Machine-learning estimates, not calculations

Within estimated r²SCAN+rVV10, a Nb₃Sn(111)/Au(111) stack is found to have an interfacial work of separation of 3.24 J m-2. Within estimated r²SCAN+rVV10, a PtSn(10-10)/NaBr(100) stack (remark: this method failed a lab check: work of separation) is found to have an interfacial work of separation of 0.38 J m-2. Within estimated r²SCAN+rVV10, an YCu₅(11-21)/Dy(10-10) stack is found to have an interfacial work of separation of 2.77 J m-2. Within estimated r²SCAN+rVV10, a SrSn₂As₂(0001)/BaAg₅(10-10) stack is found to have an interfacial work of separation of 0.89 J m-2. Im-3m K(100) on Pm-3m TiRu(111) was studied in estimated r²SCAN+rVV10, where its interfacial work of separation equals 1.25 J m-2. Within estimated r²SCAN+rVV10, a BaSe₃(100)/LiI(111) stack is found to have an interfacial work of separation of 0.55 J m-2. Within estimated r²SCAN+rVV10, a Ni(111)/hexagonal BN(0001) stack (remark: this method failed a lab check: work of separation) is found to have an interfacial work of separation of 1.05 J m-2. Within estimated r²SCAN+rVV10, a TiIr₃(110)/TaB₂(10-11) stack is found to have an interfacial work of separation of 4.34 J m-2. a Ti₅Si₃(10-10)/CsCl(110) stack was studied in estimated r²SCAN+rVV10 (remark: this method failed a lab check: work of separation), where its interfacial work of separation equals 0.79 J m-2. Pm-3m YZn(111) on P63/mmc MoSe2(0001) was studied in estimated r²SCAN+rVV10 (remark: this method failed a lab check: work of separation), where its interfacial work of separation equals 1.21 J m-2. the ZrO2-terminated BaZrO₃(001)/Na(110) interface was studied in estimated r²SCAN+rVV10 (remark: this method failed a lab check: a work of adhesion's change between two substrates), where its interfacial work of separation equals 0.69 J m-2. a ScTe(10-11)/Ru(10-11) stack was studied in estimated r²SCAN+rVV10, where its interfacial work of separation equals 3.64 J m-2. Cmcm YSi(111) on Fm-3m CaF2(110) was studied in estimated r²SCAN+rVV10 (remark: this method failed a lab check: work of separation), where its interfacial work of separation equals 0.79 J m-2. Within estimated r²SCAN+rVV10, Pm-3m KNiF3(100) on I4mm Pb2ZrTiO6(110) [perovskite (100)] is found to have an interfacial work of separation of 1.72 J m-2. a CoGe₂(110)/ZrMo₂(111) stack was studied in estimated r²SCAN+rVV10, where its interfacial work of separation equals 4.64 J m-2. a NaCl(110)/CaZrO₃(001) stack was studied in estimated r²SCAN+rVV10, where its interfacial work of separation equals 1 J m-2. a Ho(0001)/TiGa₃(101) stack was studied in estimated r²SCAN+rVV10, where its interfacial work of separation equals 3.18 J m-2. Within estimated r²SCAN+rVV10, a CoSn₂(100)/NbB₂(0001) stack is found to have an interfacial work of separation of 3.07 J m-2. Within estimated r²SCAN+rVV10, a ZnAl₂O₄(110)/Sb₂Se₃(100) stack is found to have an interfacial work of separation of 0.65 J m-2. Within estimated r²SCAN+rVV10, a LuPd(100)/NbO(110) stack is found to have an interfacial work of separation of 2.73 J m-2. Fm-3m HfC(100) on C2/m Nb2Se(100) was studied in estimated r²SCAN+rVV10, where its interfacial work of separation equals 2.15 J m-2. a Nb₃Ge(100)/triclinic HfZrO₄(001) [baddeleyite (001)] stack was studied in estimated r²SCAN+rVV10 (remark: this method failed a lab check: work of separation), where its interfacial work of separation equals 2.73 J m-2. Within estimated r²SCAN+rVV10, a Nb₃S₄(11-20)/MgAg(100) stack is found to have an interfacial work of separation of 1.24 J m-2. a BaNb₇O₉(001)/ZrB₂(10-11) stack was studied in estimated r²SCAN+rVV10, where its interfacial work of separation equals 1.82 J m-2. Within estimated r²SCAN+rVV10, an YSe(100)/LaOBr(001) stack (remark: this method failed a lab check: work of separation) is found to have an interfacial work of separation of 0.76 J m-2. Within estimated r²SCAN+rVV10, I41/amd Zr9S2(001) on Fm-3m ZrN(100) is found to have an interfacial work of separation of 2.86 J m-2. Within estimated r²SCAN+rVV10, a BaTe₃(001)/BaO₂(001) stack is found to have an interfacial work of separation of 0.25 J m-2. a TaP(001)/Pt₂Ge₃(001) stack was studied in estimated r²SCAN+rVV10, where its interfacial work of separation equals 3.9 J m-2. a Na(111)/PtAl(111) stack was studied in estimated r²SCAN+rVV10, where its interfacial work of separation equals 1.65 J m-2. In(101) on LiYF4(112) (scheelite structure) was studied in estimated r²SCAN+rVV10 (remark: this method failed a lab check: a work of adhesion's change between two substrates), where its interfacial work of separation equals 0.27 J m-2. Pa-3 RuSe2(100) on P63/mmc LaSeF(10-10) was studied in estimated r²SCAN+rVV10, where its interfacial work of separation equals 0.71 J m-2. Within estimated r²SCAN+rVV10, a Pt(111)/V₆Si₅(110) stack is found to have an interfacial work of separation of 4.83 J m-2.